Estimates, from a fitted model

Columns: ML-estimated static relative permittivity; ML-estimated hardness [HV]; ML-estimated band gap [eV]
MnCdO3 (Pnma): 31, 900, 1.6
Ca3MnNb2O9: 31, 754, 2.5
CsSrP3O9: 6.4, 410, 7.5
Ca4NdAs3S10: 14, 190, 2.2
CoCaO2: 14, 572, 2.5
Na3C4PbN3O6: 10, 190, 3.6
NaMg0.81Zn0.19VO4: 8, 594, 3.3
KSc(CO3)2: 7.7, 360, 5.5
Gd0.8448La0.0352Yb0.1Er0.02VO4: 11, 629, 3.7
VYMoO6: 17, 800, 1.3
Mg0.06Ba1.94TbNbSm0.018O6.04: 40, 786, 3.7
MgPH5C4N2O4: 4.2, 270, 4.4
YHf6N9: 42, 2400, 1.8
LiLa3.9Nd0.1AuO8: 19, 685, 2.6
Al4SnO7: 10, 900, 4.9
CaLi2P2O7: 7.3, 440, 7.8
TaCoSr2O6: 20, 1200, 2.1
BSO4: 4.9, 552, 8.4
CeTm0.95Mg0.05O3: 21, 800, 3.1
In3Ag7S8: 13, 100, 1.6
Co2.244Fe0.748O4: 13, 1100, 1.4
Ba3Ca0.8Eu0.2Nb2O9: 44, 800, 3.4
YBiSe2O: 69, 220, 0.75
PrAgMoWO8 (I41/a): 13, 440, 3.0